Machine-learning estimates, not calculations

With surrogate r²SCAN+rVV10, we obtain for R3c BiAlO3(11-20) on Fm-3m MnS(100) an ideal work of separation of 1.27 J/m^2. Calculations on the tetragonal Sn (110)/tetragonal LaCuOS (101) interface with surrogate r²SCAN+rVV10 (remark: this method failed a lab check: work of separation) yield an ideal work of separation of 0.7 J/m^2.